| Crystal | Space group | Case | Functional | Formation energy [eV] |
|---|---|---|---|---|
| LiInSi$_2$O$_6$ | C2/c, no. 15 | neutral oxygen-site vacancy, O-rich | ML-DFT (r2SCAN) | 5.26 |
| Hf$_3$MoN$_4$ | I-43m, no. 217 | neutral nitrogen-site vacancy, N-rich | ML-DFT (r2SCAN) | 1.72 |
| Cu2OI2 | Fddd | neutral Cu vacancy, Cu-rich | ML-DFT (r2SCAN) | 1.21 |
| Ag$_2$Nb$_{15}$O$_{32}$ | R-3, no. 148 | neutral silver-site vacancy, Ag-rich | ML-DFT (r2SCAN) | -0.25 |
| FeB4O7 | P21/m | neutral Fe vacancy, Fe-rich | ML-r²SCAN+U | 3.07 |
| lithium chromium diphosphate (LiCrP$_2$O$_7$) | P-1, no. 2 | neutral oxygen-site vacancy, O-rich | ML-DFT (r2SCAN) | 4.48 |
| Ag$_2$CuAu | P4/mmm, no. 123 | neutral copper-site vacancy, Cu-rich | ML-DFT (r2SCAN) | 0.50 |
| GdNiAl$_4$ | Cmcm, no. 63 | neutral gadolinium-site vacancy, Gd-rich | ML-DFT (r2SCAN) | 3.27 |
| Zr3Sc17Rh7N11 | F-43m | neutral N vacancy, N-rich | ML-DFT (r2SCAN) | 3.99 |
| SrPb$_2$S$_3$ | Immm, no. 71 | neutral sulfur-site vacancy, S-rich | ML-r²SCAN+rVV10 | 3.20 |
| Ba$_2$NiV$_2$O$_8$ | P4bm, no. 100 | neutral barium-site vacancy, Ba-rich | ML-DFT (r2SCAN) | 9.78 |
| BaZn$_3$S$_4$ | C2/c, no. 15 | neutral sulfur-site vacancy, S-rich | ML-DFT (r2SCAN) | 3.27 |